We used a machine-learned model to estimate what the named method would give for every value below; these are not calculations or measurements. Some random noise has been added.

Estimated r2SCAN puts the interface segregation energy for Te at a site normally held by Si at the plane of contact between WB (relaxed from COD 9008954) and Si (110) (remark: an idealized interface) at -2.32 eV.
In estimated HSE06, the binding energy (positive if they attract) (between neutral defects) associated with P on Ge's site next to Se on Ge's site in zinc-blende SiGe (F-43m, an ordered alloy) is about 0.21 eV.
Using estimated r2SCAN, we find that the segregation energy per dopant atom for the Cr/Si (111) heterointerface hosting a substitutional Te atom (remark: an idealized interface) is about -1.72 eV.
As for the Pt3In/Si (100) interface with an extra S atom between lattice sites (remark: an idealized interface), the segregation energy (dopant energy at the best interface site minus that inside the semiconductor) with estimated r2SCAN comes out at about -2.36 eV.
Turning to an extra Mo atom between lattice sites at the junction of NbH2 and Si (110) (remark: an idealized interface), the estimated r2SCAN interface segregation energy (referenced to the dopant inside the semiconductor, negative if the best interface site attracts it) amounts to about -1.8 eV.
Question: For RuAl (110) in contact with YAlO3 (100) across an interface containing N at an areal density of 2.6 nm^-2 (remark: not checked against measurements), what is the work of separation in estimated r2SCAN? Answer: 1.2 J/m².
The predicted segregation energy (negative when the best interface site is more stable than a site inside the semiconductor) for one N atom in place of a host Si atom placed at the CuS2-on-Si (110) interface (remark: an idealized interface), using estimated r2SCAN, is about -1.81 eV.
For the Sr (001)/BaO-terminated BaZrO3 (001) interface after the addition of Mn at 0.75 monolayer coverage (remark: this method failed a lab check: a work of adhesion's change between two substrates), the estimated r²SCAN+rVV10 relaxed work of adhesion is 0.5 J/m².
Based on estimated r²SCAN+rVV10, the work of separation (relaxed separated slabs minus the joined interface, per unit area, with the impurity on its preferred side) for VC (001) covered first with 5.3 atoms of F per square nanometre and then with Au (001) (remark: this method has passed no lab check, and failed one on pairs that react) is estimated at 0.9 J/m².
